the interface of SiGe (28.125% Ge) with Ge on MgS0.9375Te0.0625(110) was studied in ML-HSE06 with spin–orbit coupling (remark: this method failed a lab check), where its electron barrier from the first layer into the second equals 0.26 eV.
Within ML-HSE06 with spin–orbit coupling, the interface of InGaN (12.5% In) with AlGaN (6.25% Al) on GaN(10−10) (remark: this method failed a lab check) is found to have an electron barrier from the first layer into the second of 0.38 eV.
the interface of Hg0.6875Zn0.1875Cd0.125Te with CdSTe (75% Te) on Cd0.5625Mg0.4375Te(001) was studied in ML-HSE06 with spin–orbit coupling (remark: this method failed a lab check), where its electron barrier from the first layer into the second equals 0.52 eV.
Within ML-HSE06 with spin–orbit coupling, ZnSe/In0.0625Al0.9375P on GaAs(001) (remark: this method failed a lab check) is found to have an electron barrier from the first layer into the second of -0.24 eV.
the interface of InGaAs (50% In) with Sn on InP(001) was studied in ML-HSE06 with spin–orbit coupling (remark: this method failed a lab check), where its electron barrier from the first layer into the second equals 0.58 eV.
Within ML-HSE06 with spin–orbit coupling, the interface of In0.5Ga0.5As0.9375Sb0.0625 with In0.3125Al0.6875As0.5Sb0.5 on InAs0.875P0.125(001) (remark: this method failed a lab check) is found to have an electron barrier from the first layer into the second of 1.04 eV.
the interface of In0.625Ga0.375As0.5P0.5 with In0.25Al0.25Ga0.5As0.6875Sb0.3125 on InP(001) was studied in ML-HSE06 with spin–orbit coupling (remark: this method failed a lab check), where its electron barrier from the first layer into the second equals 0.31 eV.
the interface of In0.4375Al0.4375Ga0.125P0.625Sb0.375 with InAlAs (43.75% In) on InP(001) was studied in ML-HSE06 with spin–orbit coupling (remark: this method failed a lab check), where its electron barrier from the first layer into the second equals -0.27 eV.
the interface of AlAsSb (25% Sb) with InGaAs (37.5% In) on In0.625Ga0.375As0.375P0.625(001) was studied in ML-HSE06 with spin–orbit coupling (remark: this method failed a lab check), where its electron barrier from the first layer into the second equals -0.63 eV.
Within ML-HSE06 with spin–orbit coupling, the interface of HgCdS (43.75% Hg) with Al0.125Ga0.875As0.1875Sb0.8125 on ZnSe0.5625Te0.4375(001) (remark: this method failed a lab check) is found to have an electron barrier from the first layer into the second of 1.13 eV.
the interface of GaAsSb (62.5% Sb) with InP on Cd0.875Mg0.125Se(110) was studied in ML-HSE06 with spin–orbit coupling (remark: this method failed a lab check), where its electron barrier from the first layer into the second equals -0.15 eV.
the interface of GeSn (9.375% Sn) with AlGaAs (50% Al) on GaAs(001) was studied in ML-HSE06 with spin–orbit coupling (remark: this method failed a lab check), where its electron barrier from the first layer into the second equals 0.37 eV.